Task: estimate the ML-r²SCAN+rVV10 result for the neutral V(Te) defect in orthorhombic BaLaCuTe₃ (Pnma) (Te-rich limit).
Answer: defect formation energy 3.48 eV

Task: estimate the ML-HSE06 hybrid DFT result for the neutral V(O) defect in triclinic Ce₃Y₅PdO₁₃ (P-1) (O-rich limit).
Answer: defect formation energy 4.00 eV

Task: estimate the ML-r²SCAN+rVV10 result for the neutral V(Cl) defect in trigonal AgPbBiCl₆ (P-31c) (Cl-rich limit).
Answer: defect formation energy 2.88 eV

Task: estimate the ML-r²SCAN+U result for the neutral V(Mo) defect in tetragonal MoSiO₄ (I4₁md) (Mo-rich limit).
Answer: defect formation energy 4.88 eV